# Predictions of a model fitted to DFT for known or invented materials (not calculations)

[ML-r²SCAN+rVV10] TaSi2 (10-10) deposited on K2S (110) (remark: this method failed a lab check): interfacial work of separation = 1.16 J/m²
[ML-r²SCAN+rVV10] AcOBr (001) deposited on Ca4P2O (001) (remark: this method failed a lab check): interfacial work of separation = 0.39 J/m²
[ML-r²SCAN+rVV10] Sr3P2O8 (0001) deposited on SnO2 (101) (remark: this method failed a lab check): interfacial work of separation = 0.58 J/m²
[ML-r²SCAN+rVV10] ThIr5 (0001) deposited on BaSnO3 (100), lattice match 2 (remark: this method failed a lab check): interfacial work of separation = 2.76 J/m²
[ML-r²SCAN+rVV10] P2/c ZnWO4(010) on F-43m CuBr(110) (remark: this method failed a lab check): interfacial work of separation = 0.33 J/m²
[ML-r²SCAN+rVV10] TlBr (110) deposited on K2Se (110) (remark: this method failed a lab check): interfacial work of separation = 0.53 J/m²
[ML-r²SCAN+rVV10] P4/mmm TiAl(001) on P21/c Ba2TiO4(10-1) (remark: this method failed a lab check): interfacial work of separation = 1.78 J/m²
[ML-r²SCAN+rVV10] Cr3C2 (001) deposited on Ba5Sb4 (201), lattice match 2 (remark: this method failed a lab check): interfacial work of separation = 1.76 J/m²
[ML-r²SCAN+rVV10] BaSiF6 (11-20) deposited on PbSe (111) (remark: this method failed a lab check): interfacial work of separation = 0.22 J/m²
[ML-r²SCAN+rVV10] MoO3 (100) deposited on trigonal GeO2 (10-10), lattice match 2 (remark: this method failed a lab check): interfacial work of separation = 0.70 J/m²
[ML-r²SCAN+rVV10] Ag (100) deposited on WS2 (0001) (remark: this method failed a lab check): interfacial work of separation = 0.70 J/m²
[ML-r²SCAN+rVV10] CaTiO3 (010) deposited on SrPd5 (10-10) (remark: this method failed a lab check): interfacial work of separation = 1.74 J/m²
[ML-r²SCAN+rVV10] SrS (100) deposited on SrPd5 (10-10) (remark: this method failed a lab check): interfacial work of separation = 1.50 J/m²
[ML-r²SCAN+rVV10] Nb5N6 (0001) deposited on ScAlO3 (110) (remark: this method failed a lab check): interfacial work of separation = 2.00 J/m²
[ML-r²SCAN+rVV10] InN (10-10) deposited on PrHg (110) (remark: this method failed a lab check): interfacial work of separation = 2.26 J/m²
[ML-r²SCAN+rVV10] BiO2 (100) deposited on BAs (110) (remark: this method failed a lab check): interfacial work of separation = 0.66 J/m²